compound	theory	remark	result
Lu/Si (110)	ML-r²SCAN with HSE06 band edges	this method failed a lab check	electron injection barrier 0.4 eV
C-type Nd<sub>2</sub>O<sub>3</sub> (110) with a cubic BaF<sub>2</sub> (110) overlayer	ML-r²SCAN+rVV10	this method failed a lab check	work of separation (WoS) 1.2 J m-2